Machine-learning estimates, not calculations

[ML-HSE06] 4H-SiC, 1NN complex of a single H interstitial with Co at an interstitial site: pair binding energy (Co_i(+1) + H_i(+1) → Co_i–H_i(+2)) = 0.15 eV
[surrogate HSE06] rutile SnO2, Li at a Sn site next to a vacant Sn site (remark: shallow levels aren't counted): thermodynamic charge transition level (-2/-3) from the valence band = 2.02 eV
[surrogate r2SCAN] InP, Au in interstitial configuration with charge -1, zinc-blende: migration barrier = 0.79 eV
[ML-estimated HSE06] zinc-blende GaAs [F-43m], complex of an extra, interstitial Cr atom and a K_i interstitial: complex binding energy for total charge +1 = 0.26 eV
[ML-HSE06] alpha-quartz SiO2 [P3221], 1NN complex of the Li_i defect with substitutional Al on the Si site (remark: shallow levels aren't counted): thermodynamic +1/0 level above the valence band = 0.31 eV
[estimated HSE06] corundum (Al2O3), nearest-neighbour pair of an interstitial Na atom and the C interstitial (remark: shallow levels aren't counted): thermodynamic +1/0 level above the valence band = 4.6 eV
[estimated HSE06] hexagonal La2O3, Be_La-Sr_La complex (remark: shallow levels aren't counted): charge transition level (-2/-3) below the conduction band minimum = 0.14 eV
[estimated HSE06] wurtzite AlN [P63mc], first-neighbour pair formed by an extra Li atom between lattice sites and B on the Al sublattice: binding energy, neutral complex from neutral partners = 0.68 eV
[surrogate HSE06] wurtzite ZnO [P63mc], nearest-neighbour pair of a single S atom replacing O and the Cr_i defect (remark: shallow levels aren't counted): +3/+2 ionization level above the VBM = 0.58 eV
[ML-predicted HSE06] β-Ga2O3, interstitial manganese beside iron at a gallium site: fixed-charge binding energy for Fe_Ga(0) + Mn_i(0) → Fe_Ga–Mn_i(0) = 0.63 eV
[ML-estimated HSE06] c-In2O3, substitutional Re on the In site adjacent to Mg at a site normally held by In: energy released by the reaction Mg_In(-1) + Re_In(+4) → Mg_In–Re_In(+3) = 1.58 eV
[ML-HSE06] monoclinic HfO2, nearest-neighbor pair of an extra, interstitial Ni atom and a Nb_Hf substitution (remark: shallow levels aren't counted): transition level above valence band (+3/+2) = 2.04 eV